Estimated by a model fitted to DFT

4H-SiC (space group P6₃mc), V_Si-mediated Cu_Si diffusion, -1 charge state; ML-r2SCAN; migration barrier: 3.77 eV
wurtzite GaN (space group P6₃mc), interstitial N next to Li in an interstitial position; surrogate HSE06 (remark: shallow levels aren't counted); transition level above valence band (+2/+1): 1.11 eV
c-Si, Co in an interstitial position next to substitutional Ag; surrogate HSE06 (remark: shallow levels aren't counted); transition level above valence band (0/-1): 0.8 eV
zircon (ZrSiO₄), Ti-for-Zr substitution next to a N-for-O substitution; ML-HSE06 (remark: shallow levels aren't counted); transition level above valence band (+3/+2): 1.28 eV